These calculated values have been blurred a little, so none is exact

compound  space group  case  theory  result
bixbyite In2O3  No. 206  Si–O defect pair (Si_In–O_i)  approximate HSE  association energy (positive means attraction) for E_F = E_v + E_g/2 1.07 eV
c-Si  -  As–vacancy defect pair (As_Si–V_Si)  approximate HSE  E(1+/0) - E_VBM 0.33 eV